Estimated by a model fitted to DFT

cubic Co (100)/monoclinic TaSb2 (20-1) stack by estimated r2SCAN+rVV10 => work of separation 2.5 J m-2